Formula	Space group	Case	Method	Remark	Result
Co3Ir2Sn4Al2 intermetallic	P-3m1	(0001) slab	ML-RPBE	-	RPBE-calculated hydrogen adsorption energy ΔE_H* -0.36 eV
AlAsS4	P222	-	ML-r2SCAN+rVV10	-	effective mass (holes) 2.07 m₀
Cu3PO4	P-3m1	-	ML-r2SCAN	-	electron effective mass 0.70 m₀
a-(P2O5)0.543(Nb2O5)0.181(TiO2)0.276	-	-	ML-r2SCAN with HSE06's shift	a learned potential made the glass; this method failed a lab check	predicted Tauc bandgap E_g 4.16 eV
Cd6SrGe3Te11	Imm2	-	ML-HSE06	-	predicted E_g 0.97 eV
HfMo2N4 (hafnium molybdenum nitride)	Aem2	-	ML-r2SCAN	-	ΔH_f -1.06 eV atom⁻¹
CoSi2(111)/ML antimonene contact	-	-	ML-r2SCAN+rVV10	-	work of separation without relaxation 0.79 J/m2
amorphous Na67W14Si11Mo8 oxide	-	-	ML-r2SCAN+rVV10	a learned potential made the glass	mass density 3.77 g cm⁻³
amorphous HfO2 covered by Be3Pt	-	-	ML-r2SCAN	a learned potential made the glass	ideal work of separation with unrelaxed surfaces 3.46 J/m2
In3Co5Tc2Cl30 (indium cobalt technetium chloride)	R-3	-	ML-r2SCAN+U+rVV10	-	ΔH_f -1.02 eV atom⁻¹
amorphous Si72Te28	-	-	ML-r2SCAN with HSE06's shift	a learned potential made the glass; this method failed a lab check	predicted Tauc bandgap E_g 1.04 eV
YMo2N5	P1	-	ML-r2SCAN	-	total (electronic + ionic) dielectric constant 26.0
Sc3Nb2Fe18Ge20 (scandium niobium iron germanide)	R-3	(11-23) slab	ML-r2SCAN	-	surface energy σ 1.38 J/m2
a-(La2O3)0.69(HfO2)0.23(Bi2O3)0.08	-	-	ML-r2SCAN+rVV10	a learned potential made the glass	Young's modulus E 80 GPa
amorphous Sc42Si32Sr26 oxide	-	-	ML-r2SCAN with HSE06's shift	a learned potential made the glass; this method failed a lab check	predicted Tauc bandgap E_g 5.80 eV
Mg5Mo2O8 (magnesium molybdenum oxide)	R-3m	-	ML-r2SCAN+U+rVV10 and HSE06	-	high-frequency dielectric constant 3.93
TiAlN2(001) [rock salt (100)] on top of hexagonal GaN(10-10)	-	-	ML-r2SCAN+rVV10 with HSE06 band edges	this method failed a lab check	electron barrier height 0.78 eV
a-Si0.93Mg0.07O1.761N0.112	-	-	ML-r2SCAN	a learned potential made the glass	ε(0) 4.40
Ca2SiO4(100) on top of Ca3SiO(110)	-	-	ML-r2SCAN+rVV10	this method failed a lab check	work of separation per unit area 1.44 J/m2
amorphous Si75Sn17Fe8 oxide	-	-	ML-r2SCAN+rVV10	a learned potential made the glass	Young's modulus E 67 GPa
Sc3ZrGa12 intermetallic	P4/mmm	-	ML-r2SCAN	-	ΔH_f -0.49 eV atom⁻¹
CuZn(110) in contact with LiF(001) (rock salt structure)	-	-	ML-r2SCAN+rVV10	this method failed a lab check	interface separation energy 0.31 J/m2
VNi4Ge4B2	R-3m	-	ML-r2SCAN	-	resistivity ρ at 300 K 38.6 μΩ cm
SiAl4	P-3	-	ML-r2SCAN	-	predicted E_g 0.00 eV
V(110) in contact with LaAlO3(11−20) (rhombohedral perovskite structure)	-	-	ML-r2SCAN+rVV10	this method failed a lab check	interface separation energy 2.41 J/m2
LaSc2N3 (lanthanum scandium nitride)	P-3m1	at a temperature of 300 K	ML-r2SCAN	-	lattice thermal conductivity κ_l in the absence of isotopic disorder 5.3 W/m-K
MgZn2S3 (magnesium zinc sulfide)	Imm2	Zn_Mg defect, Δμ at the growth limit of lowest defect ΔH_f	ML-r2SCAN with HSE06 band edges	further charges may be stable	formation energy for E_F in the middle of the band gap -0.06 eV
SnCaLi2GeTe4	Cm	(010) slab	ML-r2SCAN	-	surface energy σ 0.32 J/m2
V(110) on top of cubic C(111)	-	-	ML-r2SCAN+rVV10	this method failed a lab check	work of separation per unit area 6.96 J/m2
Al0.0625Ga0.9375As0.8125Sb0.1875/In0.25Al0.75P on GaP(001)	-	-	ML-HSE06 + SOC	this method failed a lab check	conduction band lineup (In0.25Al0.75P measured from Al0.0625Ga0.9375As0.8125Sb0.1875) -0.31 eV
K4Y3ThS8 (potassium yttrium thorium sulfide)	R-3m	-	ML-r2SCAN+rVV10	-	K_0 51.8 GPa
Mg6Ge5Ca2	Pmmn	(012) slab	ML-r2SCAN+rVV10	-	work function 3.57 eV